# Output of a DFT surrogate for real and hypothetical materials

K2O(111) on CuGaSe2(103) by ML-r2SCAN+rVV10 with HSE06 band edges => Ev(K2O) - Ev(CuGaSe2) 0.31 eV
RbH(100) on K2SO4(100) by ML-r2SCAN+rVV10 with HSE06 band edges => Ev(RbH) - Ev(K2SO4) 2.58 eV
BaZrO3(100) on YPO4(100) by ML-r2SCAN+rVV10 with HSE06 band edges => Ev(BaZrO3) - Ev(YPO4) 1.24 eV
Pmc21 AlGaN2(100) [wurtzite (11-20)] on P42/nmc HgI2(001) by ML-r2SCAN+rVV10 with HSE06 band edges => Ev(AlGaN2) - Ev(HgI2) -0.01 eV